Crystal	Space group	Theory	Room-temperature resistivity [μΩ cm]
La5Al5Pb	P222	ML-PBEsol + SOC	191